Values estimated by a neural network for known or invented materials (not simulated directly).

ML-DFT (r2SCAN) gives Sm2TlIn3Ga4 in P4mm an interband ε2 (3 eV) of 17.8. ML-DFT (r2SCAN) gives rhombohedral Sc8SbSe3S4 in R-3m, no. 166 an interband ε2 (3 eV) of 4.70. ML-DFT (r2SCAN) gives LaZr2Zn2InRu16 in Cm an interband ε2 (3 eV) of 22.3. ML-DFT (r2SCAN) predicts that monoclinic Ba6AuIn2 in P2_1/c, no. 14 has an interband ε2 (3 eV) of 5.06. ML-DFT (r2SCAN) gives tetragonal Y5AgSi2 in I4/mcm, no. 140 an interband ε2 (3 eV) of 8.0. ML-DFT (r2SCAN) gives tetragonal La2VPt3Sn4 in P-4m2, no. 115 an interband ε2 (3 eV) of 11.5. ML-DFT (r2SCAN) predicts that hexagonal Ca4SiPd3Ru in P6_3/mcm, no. 193 has an interband ε2 (3 eV) of 8.3. ML-r2SCAN+rVV10 predicts that orthorhombic BaP5 in Immm, no. 71 has an interband ε2 (3 eV) of 7.68.